Estimated by a model fitted to DFT

According to surrogate HSE06, a N atom at an interstitial site beside Y at a Hf site in monoclinic HfO2 (remark: shallow levels aren't counted) has a ε(-1/-2) above the valence band maximum of 2.86 eV.